Crystal, Symmetry, System, Method, Remark, Result
MoCrSr₂O₆, "I4/m, no. 87", (100) face, ML-RPBE, -, CH₃ adsorption energy (RPBE) 0.51 eV
FeMnSc₂, "P4₃32, no. 212", -, "ML-r2SCAN, quasi-harmonic to first order", -, direction-averaged linear expansion coefficient αL(300 K) computed with the r2SCAN functional 12.0 ppm/°C
In0.4375Ga0.5625As/Ge0.96875Sn0.03125 on GaAs(110), -, -, ML-HSE06 + SOC, this method failed a lab check, barrier height for holes going from In₀.₄₃₇₅Ga₀.₅₆₂₅As to Ge₀.₉₆₈₇₅Sn₀.₀₃₁₂₅ -0.43 eV
Pnma Pt2Ge3(100) on R-3m CdCl2(0001), -, -, ML-r2SCAN+rVV10, this method failed a lab check, interfacial work of separation 0.32 J/m2
WN₂, "Fd3̄m, no. 227", niobium atom occupying a tungsten lattice site (NbW), ML-r2SCAN with HSE06 band edges, further charges may be stable, (0/-) level relative to the valence band maximum 0.30 eV
V₄Mn₃LiNa₄Rb₄H₂₄, "R3m, no. 160", -, ML-DFT-PBEsol, -, bulk resistivity at room temperature 91 μΩ cm
Si₀.₇₈Sc₀.₁₅Sr₀.₀₇O₀.₄₆N₀.₉₃ glass, -, -, ML-r2SCAN+rVV10, a learned potential made the glass, energy of formation ΔEf -1.81 eV atom⁻¹
ordered Hg₀.₂Zn₀.₈GeAs₂, "I4̄, no. 82", -, ML-r2SCANh, -, high-frequency dielectric constant 13.1
WGeSe, "R3̄m, no. 166", -, ML-r2SCAN+rVV10, -, modulus of rigidity (G) 35.5 GPa
W₁₂In₁₁CoO₄₈, "Cmmm, no. 65", -, ML-r2SCAN+U, -, formation energy from the elements -2.05 eV atom⁻¹
TaMgB₄, "P6/mmm, no. 191", (0001) face, ML-r2SCAN+D4, -, surface energy per unit area 1.64 J/m2
WMoO6, Amm2, Ni on W's site, ML-r2SCAN with HSE06 band edges, further charges may be stable, (+/0) level relative to the valence band maximum 0.71 eV
B2Cu5Zn5, C2/m, -, ML-DFT (r2SCAN), -, plasma energy 5.32 eV
Ba24Sr11AlO36, Pm, -, ML-DFT (r2SCAN), -, modulus of rigidity (G) 36.5 GPa
filled skutterudite Fe₄NdP₁₂, -, (310) face, ML-DFT (r2SCAN), -, work function 4.52 eV
rhombohedral AlF₃(011̄2) deposited on orthorhombic TlAgTe(001), -, -, ML-r2SCAN+rVV10 with HSE06 band edges, -, barrier height for holes going from AlF₃ to TlAgTe -7.25 eV
Bi₂BaS₄, "Pnnm, no. 58", "neutral bismuth vacancy (VBi), at the Bi-rich extreme", ML-r2SCAN+rVV10, -, formation energy 3.30 eV
Sn₄Mn₂Sr₆S₉O₉, "P3̄m1, no. 164", -, ML-r2SCAN+U, -, hole eff. mass 2.22 m₀
Cu₃TeS, "P2₁/m, no. 11", -, ML-r2SCAN+rVV10, -, plasma energy 2.97 eV
ordered Zr₀.₁₂₅Ti₀.₈₇₅O₂, "P4̄2m, no. 111", -, ML-DFT (r2SCAN), -, modulus of rigidity (G) 54 GPa
Ru₂TiTe, "Fm3̄m, no. 225", -, ML-DFT (r2SCAN), -, predicted electronic band gap 0.00 eV
Y₀.₆₇Hf₀.₃₃O₁.₃₈N₀.₁₉ glass, -, -, ML-r2SCAN+rVV10, a learned potential made the glass, modulus of elasticity 120 GPa
CaS₂, "Pa3̄, no. 205", -, "ML-r2SCAN, without spin-orbit coupling, over all directions", -, conduction-band effective mass 2.01 m₀
Na[B(OH)3][B3O3F2(OH)2], P-1, Rh on O's site, ML-DD-RSH-CAM, further charges may be stable, (0/-) level relative to the valence band maximum 7.39 eV